Surrogate-model predictions

ML-r²SCAN+rVV10 run on Ibam Ti6Ge5(010) on Fd-3m LaRu2(110) finished: ideal work of separation = 3.96 J/m²